Estimated by a model fitted to DFT

{"formula": "hexagonal NbB2 (0001)/cubic HfW2 (111) interface", "xc": "estimated r2SCAN+rVV10", "W_sep [J/m2]": 7.4}
{"formula": "TiAl (101)/B-terminated CuAl2-structured Ta2B (001)", "xc": "estimated r2SCAN+rVV10", "remark": "this method has passed no lab check, and failed one on pairs that react", "W_sep [J/m2]": 4.4}
{"formula": "Ag (001)/rock salt-structured NbN (110)", "xc": "estimated r2SCAN+rVV10", "remark": "this method has passed no lab check, and failed one on pairs that react", "W_sep [J/m2]": 2.2}
{"formula": "monoclinic As2Te3 (100)/tetragonal AgLaOS (001) interface", "xc": "estimated r2SCAN+rVV10", "W_sep [J/m2]": 0.6}
{"formula": "Fd-3m ZrW2(100) on P-62m Pt2Ge(10-10)", "xc": "estimated r2SCAN+rVV10", "W_sep [J/m2]": 5.2}
{"formula": "orthorhombic Ni2Si (100)/cubic YPd3 (100) interface", "xc": "estimated r2SCAN+rVV10", "W_sep [J/m2]": 3.7}
{"formula": "MgCu2-type HfMo2 (100)/tetragonal BaNb4O6 (100) interface", "xc": "estimated r2SCAN+rVV10", "W_sep [J/m2]": 3.5}
{"formula": "Fm-3m Rb2Se(110) on F-43m ScAuSn(110)", "xc": "estimated r2SCAN+rVV10", "W_sep [J/m2]": 0.9}
{"formula": "orthorhombic Ba2ZnSb2 (010)/cubic MgTe2 (100) interface", "xc": "estimated r2SCAN+rVV10", "W_sep [J/m2]": 0.5}
{"formula": "monoclinic YTaO4 (001)/M-GdNbO4 (010) interface", "xc": "estimated r2SCAN+rVV10", "W_sep [J/m2]": 2}
{"formula": "cubic ScNiSb (110)/half-Heusler YNiSb (100) interface", "xc": "estimated r2SCAN+rVV10", "W_sep [J/m2]": 1.8}
{"formula": "cubic YPd3 (111)/TiSi2 (010) (Fddd) interface", "xc": "estimated r2SCAN+rVV10", "W_sep [J/m2]": 3.1}